Estimated by a model fitted to DFT

monoclinic HfO2 (space group P21/c), Y on Hf's site next to interstitial O
functional: estimated HSE06
binding energy of the complex for n-type limit, EF = Ec (isolated defects minus complex): -0.07 eV

4H-SiC, P_Si-Fe_C associate
functional: ML-predicted HSE06
binding energy of the complex for Fe_C⁰ + P_Si⁺¹ -> (Fe_C–P_Si)⁺¹ (isolated defects minus complex): 0.89 eV

wurtzite AlN (space group No. 186), Crᵢ-Hf_Al associate
functional: ML-HSE06
binding energy of the complex for Hf_Al⁺¹ + Crᵢ⁺¹ -> (Hf_Al–Crᵢ)⁺² (isolated defects minus complex): -0.22 eV

C (space group No. 227), Zn_C-N_C associate
functional: ML-predicted HSE06
remark: shallow levels aren't counted
(-1/0) CTL above the VBM: 1.77 eV

monoclinic ZrO₂, vanadium interstitial defect next to a Sr-on-Zr substitution
functional: ML-estimated HSE06
binding energy of the complex for n-type limit, EF = Ec (isolated defects minus complex): 0 eV

B1 MgO, Ge_Mg-B_Mg associate
functional: surrogate HSE06
binding energy of the complex for B_Mg⁺¹ + Ge_Mg⁰ -> (B_Mg–Ge_Mg)⁺¹ (isolated defects minus complex): 1.51 eV

diamond cubic Si (space group Fd-3m), Mg on Si's site next to interstitial Mn
functional: ML-estimated HSE06
binding energy of the complex for Mg_Si⁻¹ + Mnᵢ⁺¹ -> (Mg_Si–Mnᵢ)⁰ (isolated defects minus complex): 2.05 eV

tetragonal rutile SnO₂, Zn_Sn-P_O associate
functional: surrogate HSE06
remark: shallow levels aren't counted
(-1/+1) CTL above the VBM: 2.61 eV

CaF₂ (space group No. 225), S_F-Mg_Ca associate
functional: ML-estimated HSE06
remark: shallow levels aren't counted
(0/+1) CTL above the VBM: 3.81 eV

bulk 2H-WSe₂, Pt hopping between interstitial positions, net charge 0
functional: ML-r2SCAN
migration barrier: 1.24 eV

alpha-Al2O3 (space group R-3c), K on Al's site next to Zn on Al's site
functional: surrogate HSE06
binding energy of the complex for neutral defects (isolated defects minus complex): 0.95 eV

orthorhombic Si₂N₂O, C hopping between interstitial positions, doubly negative
functional: surrogate r2SCAN
migration barrier: 2.18 eV

tetragonal GeO₂, Nᵢ-Fᵢ associate
functional: surrogate HSE06
binding energy of the complex for n-type limit, EF = Ec (isolated defects minus complex): 0.3 eV

tetragonal SrTiO₃, Kᵢ-Y_Ti associate
functional: ML-estimated HSE06
binding energy of the complex for Y_Ti⁻¹ + Kᵢ⁺¹ -> (Y_Ti–Kᵢ)⁰ (isolated defects minus complex): -0.09 eV

wurtzite GaN (space group P63mc), Ba on Ga's site next to interstitial O
functional: ML-predicted HSE06
binding energy of the complex for Ba_Ga⁺¹ + Oᵢ⁰ -> (Ba_Ga–Oᵢ)⁺¹ (isolated defects minus complex): 1.14 eV

wurtzite ZnO, In_Zn-Cl_O associate
functional: surrogate HSE06
binding energy of the complex for neutral defects (isolated defects minus complex): -0.79 eV

cubic Y₂O₃ (space group No. 206), Naᵢ-Lu_Y associate
functional: ML-HSE06
binding energy of the complex for Lu_Y⁰ + Naᵢ⁺¹ -> (Lu_Y–Naᵢ)⁺¹ (isolated defects minus complex): 0.09 eV

ordered Hf₀.₅Zr₀.₅O₂ (space group No. 7), Zrᵢ-Sc_Hf associate, atomically ordered alloy
functional: surrogate HSE06
binding energy of the complex for neutral defects (isolated defects minus complex): 4.27 eV

rhombohedral LaAlO₃, Ge hopping between interstitial positions, doubly positive
functional: ML-estimated r2SCAN
migration barrier: 1.63 eV

zinc blende GaSb, Ga-vacancy-assisted migration of Ga-site Mn, singly negative
functional: estimated HSE06
migration barrier: 1.54 eV

h-BN, Mo_B-Be_B associate
functional: ML-HSE06
remark: shallow levels aren't counted
(+1/+2) CTL above the VBM: 0.98 eV

wurtzite BeO, O-vacancy-assisted migration of O-site P, singly negative
functional: ML-predicted r2SCAN
migration barrier: 5.03 eV

α-quartz SiO₂ (space group No. 154), S_O-Ca_Si associate
functional: estimated HSE06
binding energy of the complex for neutral defects (isolated defects minus complex): 3.74 eV

monoclinic Ga₂O₃, Coᵢ-Fe_Ga associate
functional: surrogate HSE06
binding energy of the complex for Fe_Ga⁻¹ + Coᵢ⁺¹ -> (Fe_Ga–Coᵢ)⁰ (isolated defects minus complex): 0.75 eV

cubic ZnS, Sn_Zn-Si_Zn associate
functional: ML-predicted HSE06
remark: shallow levels aren't counted
(0/+2) CTL above the VBM: 2.33 eV

InGaZnO₄ (space group No. 10), Sb_In-Li_Zn associate, atomically ordered alloy
functional: ML-estimated HSE06
binding energy of the complex for EF = Ev + Eg/2 (isolated defects minus complex): 0.7 eV

2H-MoS₂, Moᵢ-Y_Mo associate
functional: ML-HSE06
binding energy of the complex for EF = Ev + Eg/2 (isolated defects minus complex): 2.11 eV